Values estimated by a neural network.

ML-r2SCAN+rVV10 with HSE06 band edges run on monoclinic Be1 Hf1 Mg1 O4 (C2), antisite magnesium on the beryllium sublattice (Mg(Be)) (remark: further charges may be stable) finished: (0/1+) level relative to the valence band maximum = 0.84 eV
ML-r2SCAN+rVV10 run on tetragonal Ag2 Se4 Si1 Zn1 (I-4), neutral vacant selenium site (Va(Se)), under selenium-rich conditions finished: E_f = 2.36 eV
ML-r2SCAN+rVV10 run on a-Si₁₇.₅Zr₁₁.₃Al₅.₅O₆₅.₈ (remark: a learned potential made the glass) finished: formation energy E_f = -3.19 eV atom⁻¹
ML-r2SCAN run on SnSb6Te10 (R-3m) finished: ion-clamped dielectric constant (r²SCAN) = 31.7
ML-r2SCAN with HSE06's shift run on amorphous Hf56Zr22Al13Si9 oxide (remark: a learned potential made the glass; this method failed a lab check) finished: estimated Tauc bandgap Eg = 5.43 eV
ML-HSE06 run on monoclinic Ge2 Te3 (C2), antisite tellurium on the germanium sublattice (Te(Ge)) (remark: further charges may be stable) finished: (0/1+) level relative to the valence band maximum = 0.46 eV
ML-HSE06 run on monoclinic O7 Sc2 Th2 (C2/m) (remark: without LO-TO splitting) finished: highest optical phonon frequency at Γ = 745 cm-1
ML-r2SCAN run on AgSi2BP4 (I-42m) finished: average electron effective mass = 0.31 m0
ML-HSE06 run on Sr2MgWO6 (P21/c), W on Mg's site (remark: further charges may be stable) finished: acceptor ionization energy (1-/0) = 4.36 eV
ML-r2SCAN run on hexagonal Cd2 O14 Pd3 Zr3 (P6₃mc) finished: static k value = 19.3
ML-r2SCAN run on trigonal Al7 Bi16 Fe1 Ga1 In7 (P-3m1) finished: formation energy from the elements = 0.03 eV atom⁻¹
ML-r2SCAN run on cubic F6 Mg1 Pt1 (Fm-3m), temp. 300 K finished: phonon thermal conductivity of the isotopically pure crystal = 6.8 W/mK